Surrogate-model predictions

When orthorhombic GeSe(001) grown on tetragonal Ga2AsP(100) [zincblende (110)] is calculated with ML-predicted r2SCAN+rVV10, the work of separation is 0.63 J/m².
When monoclinic Ta2Se3(10-1) grown on tetragonal Fe2B(001) is calculated with ML-predicted r2SCAN+rVV10, the work of separation is 1.66 J/m².
When hexagonal Pd2Ge(10-10) grown on tetragonal CuGaSe2(110) is calculated with ML-predicted r2SCAN+rVV10 (remark: this method failed a lab check: work of separation), the work of separation is 1.29 J/m².
When trigonal Ti6O(0001) grown on hexagonal NaO(10-10) is calculated with ML-predicted r2SCAN+rVV10 (remark: this method failed a lab check: work of separation), the work of separation is 4.33 J/m².
When bcc Na(110) grown on C40 TaGe2(0001) is calculated with ML-predicted r2SCAN+rVV10, the work of separation is 1.17 J/m².
We ran ML-predicted r2SCAN+rVV10 on P63/mmc Pt2Si3(0001) on P-3m1 CaZn2P2(0001) (remark: this method failed a lab check: work of separation) and found that its work of separation is 1.94 J/m².
We ran ML-predicted r2SCAN+rVV10 on Re(0001) on VN(001) (rock salt structure) (remark: this method has passed no lab check, and failed one on pairs that react) and found that its work of separation is 2.64 J/m².
We ran ML-predicted r2SCAN+rVV10 on I41md NbP(001) on Pnma HfSi(110) and found that its work of separation is 3.46 J/m².
We ran ML-predicted r2SCAN+rVV10 on trigonal Ac2O3(0001) grown on orthorhombic PbBr2(001) and found that its work of separation is 0.66 J/m².
We ran ML-predicted r2SCAN+rVV10 on P-3m1 MgBr2(0001) on P42/mnm MgSb2O6(001) and found that its work of separation is 0.26 J/m².
When Pt3Sn(111) on HfSi2(101) (C49 structure) is calculated with ML-predicted r2SCAN+rVV10 (remark: this method has passed no lab check, and failed one on pairs that react), the work of separation is 3.35 J/m².
When bcc V(111) grown on rhombohedral B(01-12) is calculated with ML-predicted r2SCAN+rVV10 (remark: this method failed a lab check: work of separation), the work of separation is 5.54 J/m².
When rhombohedral Y2C(10-14) grown on fcc Ag(100) is calculated with ML-predicted r2SCAN+rVV10, the work of separation is 1.79 J/m².
We ran ML-predicted r2SCAN+rVV10 on the interface between Ni(001) and VB(111) (remark: this method has passed no lab check, and failed one on pairs that react) and found that its work of separation is 4.86 J/m².
We ran ML-predicted r2SCAN+rVV10 on hexagonal PtSn(10-10) grown on B2 HoRh(110) and found that its work of separation is 2.33 J/m².
We ran ML-predicted r2SCAN+rVV10 on anti-ThCr2Si2-type Gd2BiO2(101) grown on fcc Al(100) and found that its work of separation is 1.07 J/m².